{"formula": "Cu2ZrSe3", "sg": "P21/m", "xc": "ML-r2SCAN+rVV10", "isotope-pure κ_ph at room temperature, averaged over directions (BTE, r2SCAN) [W/(m K)]": 1.83}
{"formula": "Y12Al6Li", "sg": "Im-3", "xc": "ML-r2SCAN", "predicted band gap [eV]": 0.00}
{"formula": "SrHfSb2MoO11", "sg": "Cc", "xc": "ML-r2SCAN", "G [GPa]": 56}
{"formula": "MnSi–SiGe(110) interface", "xc": "ML-r2SCAN with HSE06 band edges", "remark": "this method failed a lab check", "n-SBH [eV]": 0.64}